Neural-network predictions (not first-principles results):

ZnCdBe₂Se₄ in #121 by ML-r²SCAN+rVV10 → estimated ∂E_g/∂(ln V) -4.09 eV
AlCdAsSe in #160 by ML-r²SCAN+rVV10 → estimated ∂E_g/∂(ln V) -4.90 eV
C₄H₅ON₂Br in #2 by ML-r²SCAN+rVV10 → estimated ∂E_g/∂(ln V) 1.28 eV
Ba₁₈As₃P₆IBr₆Cl₂ in #156 by ML-r²SCAN+rVV10 → estimated ∂E_g/∂(ln V) 1.46 eV
NbGa2Sb3O10 in C2/m by ML-r²SCAN → estimated ∂E_g/∂(ln V) 2.42 eV
Bi₂TlF₇ in #15 by ML-r²SCAN → estimated ∂E_g/∂(ln V) 0.98 eV
SnSr₂Se₂S₂ in #11 by ML-r²SCAN+rVV10 → estimated ∂E_g/∂(ln V) 0.84 eV
NiCdK₂F₆ in #225 by ML-r²SCAN+U → estimated ∂E_g/∂(ln V) -1.89 eV
TaRhSr₂O₆ in #225 by ML-r²SCAN → estimated ∂E_g/∂(ln V) -3.96 eV
Ti₂Sr₅N₆ in #2 by ML-r²SCAN → estimated ∂E_g/∂(ln V) -3.45 eV
AuSnLa₅Se₆O₂ in #186 by ML-r²SCAN → estimated ∂E_g/∂(ln V) 1.15 eV
cadmium orthovanadate (Cd₃V₂O₈) in #14 by ML-r²SCAN → estimated ∂E_g/∂(ln V) -1.70 eV
Ac₈Cl₇O₈F in #62 by ML-r²SCAN → estimated ∂E_g/∂(ln V) 1.12 eV
SrRbI₃ in #221 by ML-r²SCAN+rVV10 → estimated ∂E_g/∂(ln V) -0.79 eV
BaZr2Xe5F22 in Fmmm by ML-r²SCAN → estimated ∂E_g/∂(ln V) 1.82 eV
Ta₂Sc₂TmKO₁₀ in #166 by ML-r²SCAN (remark: 4f levels left out) → estimated ∂E_g/∂(ln V) -0.05 eV
CdMgSi₂P₄ in #82 by ML-r²SCAN → estimated ∂E_g/∂(ln V) 2.10 eV
antimonyl chloride (SbOCl) in #166 by ML-r²SCAN+rVV10 → estimated ∂E_g/∂(ln V) 0.98 eV
Ba4Sr2Si3O12 in P-1 by ML-r²SCAN → estimated ∂E_g/∂(ln V) -5.56 eV
CsS in #8 by ML-r²SCAN+rVV10 → estimated ∂E_g/∂(ln V) -0.70 eV
C5H4O2N2 in P21 by ML-r²SCAN+rVV10 → estimated ∂E_g/∂(ln V) 1.82 eV
CSe in #83 by ML-r²SCAN+rVV10 → estimated ∂E_g/∂(ln V) 3.92 eV
ordered MnSe₀.₂₅Te₀.₇₅ in #123 by ML-r²SCAN → estimated ∂E_g/∂(ln V) 3.07 eV
HfTiO6 in I-4m2 by ML-r²SCAN+rVV10 → estimated ∂E_g/∂(ln V) -0.75 eV